A fitted model's guesses for materials that may not exist.

Q: What does ML-r2SCAN+rVV10 with HSE06 band edges give for ZnIn2Se4 (100) [I-4] covered by GdSb (100) [Fm-3m] (remark: this method failed a lab check; 4f levels left out)?
A: The electron barrier is 0.24 eV.

Task: estimate the ML-r2SCAN+rVV10 with HSE06 band edges result for Fm-3m DyH2(111) on I4/mmm Na4OI2(001) (remark: this method failed a lab check; 4f levels left out).
Answer: electron barrier 0.61 eV

Q: What does ML-r2SCAN+rVV10 with HSE06 band edges give for P63/mmc Nb4AlC3(0001) on F-43m ZnSe(110) (remark: this method failed a lab check)?
A: The electron barrier is 0.23 eV.

Task: estimate the ML-r2SCAN+rVV10 with HSE06 band edges result for C2/m NbAs2(20-1) on Fm-3m KBr(110), fit 3 (remark: this method failed a lab check).
Answer: electron barrier 3.10 eV

Task: estimate the ML-r2SCAN+rVV10 with HSE06 band edges result for Lu2WO6 (001) [P2/c] covered by PdHg (101) [P4/mmm] (remark: this method failed a lab check).
Answer: electron barrier 1.22 eV

Task: estimate the ML-r2SCAN+rVV10 with HSE06 band edges result for La2O2Te (101) [I4/mmm] covered by NbAs (001) [I41md] (remark: this method failed a lab check).
Answer: electron barrier 0.73 eV

Q: What does ML-r2SCAN+rVV10 with HSE06 band edges give for RbH (100) [Fm-3m] covered by MoTe2 (001) [P21/m] (remark: this method failed a lab check)?
A: The electron barrier is 3.44 eV.

Task: estimate the ML-r2SCAN+rVV10 with HSE06 band edges result for Hf2N2S (0001) [P-3m1] covered by Au (111) [Fm-3m] (remark: this method failed a lab check).
Answer: electron barrier 0.25 eV

Q: What does ML-r2SCAN+rVV10 with HSE06 band edges give for Zn2PN3 (100) [Cmc21] covered by Ti9Se2 (010) [Pbam] (remark: this method failed a lab check)?
A: The electron barrier is 1.86 eV.

Task: estimate the ML-r2SCAN+rVV10 with HSE06 band edges result for ScAl3N4 (010) [Cm] [wurtzite (11-20)] covered by CaTi2O4 (001) [Cmcm] (remark: this method failed a lab check).
Answer: electron barrier 1.72 eV

Q: What does ML-r2SCAN+rVV10 with HSE06 band edges give for Bi2Te2Se (0001) [R-3m] covered by TmTl (100) [Pm-3m] (remark: this method failed a lab check; 4f levels left out)?
A: The electron barrier is -0.64 eV.

Task: estimate the ML-r2SCAN+rVV10 with HSE06 band edges result for P63/mmc Cr2AlC(10-10) on Cmcm BaZnOS(001) (remark: this method failed a lab check).
Answer: electron barrier 1.44 eV